## Co₄SrCa₃O₁₂ (Pmm2, no. 25)
ML-HSE06 hybrid DFT results
estimated VBM–CBM gap: 0.8 eV

## Pb₂SeBr₂ (Cmcm, no. 63)
ML-HSE06 hybrid DFT results
estimated VBM–CBM gap: 2.1 eV

## nickel cobalt oxide (P4₁22, no. 91)
ML-HSE06 hybrid DFT results
estimated VBM–CBM gap: 2.2 eV

## NpCaTe₄O₁₃ (P-1, no. 2)
ML-DD-r²SCANH with spin-orbit coupling results
estimated VBM–CBM gap: 4.2 eV

## OsSeS (R3, no. 146)
ML-HSE06 hybrid DFT results
estimated VBM–CBM gap: 0.9 eV

## InNa₆PS₄Cl₄ (Amm2, no. 38)
ML-HSE06 hybrid DFT results
estimated VBM–CBM gap: 3.3 eV

## GeW₂N₄ (Pnnm, no. 58)
ML-HSE06 hybrid DFT results
estimated VBM–CBM gap: 0.6 eV

## SeMgBr₆ (R3, no. 146)
ML-HSE06 hybrid DFT results
estimated VBM–CBM gap: 3.1 eV

## In₂PtSc (Cmcm, no. 63)
ML-HSE06 hybrid DFT results
estimated VBM–CBM gap: 0.0 eV

## ScPuS3 (Pnma)
ML-HSE06 hybrid DFT results
estimated VBM–CBM gap: 2.0 eV

## cadmium titanium oxide (R-3, no. 148)
ML-evGW0 results
estimated VBM–CBM gap: 5.1 eV

## MgGeSeTe (P4/nmm)
ML-HSE06 hybrid DFT results
estimated VBM–CBM gap: 0.7 eV

## S₃₄H₂₂F₄ (P-1, no. 2)
ML-HSE06 hybrid DFT results
estimated VBM–CBM gap: 2.3 eV

## ReAl₃O₈ (Cmmm, no. 65)
ML-DD-r²SCANH results
estimated VBM–CBM gap: 2.8 eV

## MnMgKCl₆ (C2, no. 5)
ML-HSE06 hybrid DFT results
estimated VBM–CBM gap: 1.9 eV

## Fe₂Mn₆Sr₃BaO₁₂ (P-3m1, no. 164)
ML-HSE06 hybrid DFT results
estimated VBM–CBM gap: 2.4 eV

## In₆Ra₈O₁₇ (C2/m, no. 12)
ML-HSE06 hybrid DFT results
estimated VBM–CBM gap: 2.1 eV

## gallium orthoniobate (Pnc2, no. 30)
ML-HSE06 hybrid DFT results
estimated VBM–CBM gap: 4.8 eV

## C₃₂H₃₂N₆O₂ (P-1, no. 2)
ML-HSE06 hybrid DFT results
estimated VBM–CBM gap: 3.3 eV

## Al₂Rb₃As₃ (P2₁/m, no. 11)
ML-HSE06 hybrid DFT results
estimated VBM–CBM gap: 2.0 eV

## Cd₅Si₃Sb₆Te₂ (I-43m, no. 217)
ML-HSE06 hybrid DFT results
estimated VBM–CBM gap: 1.3 eV

## Cu₆In₆Sb₄Se₇S₁₁ (P-1, no. 2)
ML-HSE06 hybrid DFT results
estimated VBM–CBM gap: 1.5 eV

## Cd₃Mg₃Sb₂As₂ (P4₂/nmc, no. 137)
ML-HSE06 hybrid DFT results
estimated VBM–CBM gap: 0.8 eV

## NpK₂F₈ (C2, no. 5)
ML-GW (G0W0 from r²SCAN) results
estimated VBM–CBM gap: 4.8 eV

## AgY₂LiTe₄ (P3m1, no. 156)
ML-G0W0 with spin-orbit coupling results
estimated VBM–CBM gap: 1.8 eV

## SrBa₃Ge₄O₁₂ (P4/mmm, no. 123)
ML-HSE06 hybrid DFT results
estimated VBM–CBM gap: 1.9 eV

## BaNi3Zn2 (P63/mmc)
ML-HSE06 hybrid DFT results
estimated VBM–CBM gap: 0.0 eV

## TlUNaRb₂Se₆ (C2/m, no. 12)
ML-HSE06 hybrid DFT results
estimated VBM–CBM gap: 1.3 eV

## Cu9Cd3CrSb3S13 (R3)
ML-HSE06 hybrid DFT results
estimated VBM–CBM gap: 1.3 eV

## Zn₂Na₂Cs₃Br₁₁ (P2₁/m, no. 11)
ML-HSE06 hybrid DFT results
estimated VBM–CBM gap: 2.2 eV

## PtTeBr₂ (P-1, no. 2)
ML-HSE06 hybrid DFT results
estimated VBM–CBM gap: 1.3 eV

## TiCuCs₃S₄ (C222₁, no. 20)
ML-HSE06 hybrid DFT results
estimated VBM–CBM gap: 3.0 eV